# Values estimated by a neural network for materials that may not exist (not first-principles results)

An O substitutional on P in Mg2SnSiP4 (I-4) (at the chemical potential limit most favorable to the defect) was studied in ML-r2SCAN with HSE06 band edges (remark: further charges may be stable), where its midgap formation energy equals 2.3 eV.

Within ML-r2SCAN meta-GGA, Zr2Nb5Tc (P4/mmm) is found to have a predicted band gap of 0.0 eV.

Tm5Al2O2 (I4mm) was studied in ML-r2SCAN+U, where its incompressibility equals 82 GPa.

Te vacancy in KSmGeTe4 (P212121) (in the growth that favours it most) was studied in ML-r2SCAN+rVV10 with HSE06 band edges (remark: further charges may be stable), where its midgap formation energy equals 1.2 eV.

Within ML-r2SCAN with HSE06's shift, amorphous Ta48P33Ge19 oxide (remark: a learned potential made the glass; this method failed a lab check) is found to have a predicted Tauc gap of 4.9 eV.

Within ML-r2SCAN with HSE06 band edges, Ti5Ge3 on SiGe(001) (remark: this method failed a lab check) is found to have an electron Schottky barrier of 0.6 eV.

Within ML-r2SCAN+rVV10 with HSE06 band edges, sodium(110) in contact with strontium oxide (001) is found to have an electron Schottky barrier of 1.4 eV.

a-Si0.79La0.08Al0.07Mg0.06O1.865 was studied in ML-r2SCAN meta-GGA (remark: a learned potential made the glass), where its ΔE_form equals -3.0 eV atom⁻¹.

Within ML-r2SCAN+rVV10, Immm Rb2PtS2(001)/Pm-3m MgAg(100), coincidence cell 3 (remark: this method failed a lab check) is found to have a work of separation per unit area of 0.4 J/m^2.

the Pb0.5Sr0.5SnO3/yttrium indium oxide heterojunction, pseudomorphic on BaHf0.75Zr0.25O3(001) was studied in an ML model of a dielectric-dependent hybrid + spin-orbit coupling (remark: this method failed a lab check), where its E_v(first layer) - E_v(second layer) equals 0.3 eV.

Within ML-r2SCAN+rVV10, monolayer PbI2 on 1T-TaSe2 is found to have an unrelaxed work of separation W_sep of 0.2 J/m^2.

Al diffusion via vacancies in Al7Ga6Fe4 (F222) (path: the easiest) was studied in ML-HSE06 on a learned potential's paths, where its migration energy ΔE_m equals 0.6 eV.

an amorphous SiO2–HfO2 dielectric stack incorporating a layer of Ho–Te–O with cation fractions of 50% Ho and 50% Te was studied in ML-r2SCAN meta-GGA (remark: a learned potential made the glass; this method failed a lab check; the HfO2 is largely crystalline), where its ΔV_T equals -0.47 V.

Within ML-r2SCAN meta-GGA, a-Sn0.65Ga0.24Ta0.11O1.935 (remark: a learned potential made the glass) is found to have an ε_s of 14.

Within ML-r2SCAN meta-GGA, Rb2TiW3O12 (C2) is found to have an incompressibility of 84 GPa.

amorphous Hf57Zr43 oxide was studied in ML-r2SCAN+rVV10 (remark: a learned potential made the glass), where its mass per unit volume equals 7.8 g/cm3.

Within ML-r2SCAN with HSE06 band edges, an As vacancy in Be2Si2AsN3 (C2) (remark: further charges may be stable) is found to have an acceptor ionization energy (0/1-) of 2.7 eV.

the In0.1875Al0.8125As0.5P0.5/Al0.4375In0.5625P heterojunction, pseudomorphic on In0.15Ga0.85As(001) was studied in ML-HSE06 + spin-orbit coupling (remark: this method failed a lab check), where its E_v(first layer) - E_v(second layer) equals 0.1 eV.

Zn3As2O8 (P-1) was studied in ML-r2SCAN+U, where its heat of formation equals -1.6 eV atom⁻¹.

Within ML-r2SCAN with HSE06 band edges, a Cr substitutional on Zr in SrZrO3 (R-3c) (remark: further charges may be stable) is found to have an acceptor ionization energy (0/1-) of 2.2 eV.

the SrTi0.25Hf0.75O3/Pb0.5Ba0.5TiO3 heterojunction, pseudomorphic on Ba0.5Sr0.5ZrO3(001) was studied in an ML model of a dielectric-dependent hybrid + spin-orbit coupling (remark: this method failed a lab check), where its E_c(second layer) - E_c(first layer) equals -1.2 eV.

CsBe4As3 (R-3m) was studied in ML-r2SCAN meta-GGA, where its optical dielectric constant equals 8.

Within ML-HSE06 + spin-orbit coupling, the Al0.1875Ga0.8125As0.1875P0.8125/In0.3125Ga0.6875As0.0625P0.9375 heterojunction, pseudomorphic on GaAs(001) (remark: this method failed a lab check) is found to have an E_c(second layer) - E_c(first layer) of 0.2 eV.

Within ML-HSE06 + spin-orbit coupling, Si0.09375Ge0.90625/Si0.125Ge0.875 on Si0.1875Ge0.8125(001) (remark: this method failed a lab check) is found to have an E_v(first layer) - E_v(second layer) of 0.0 eV.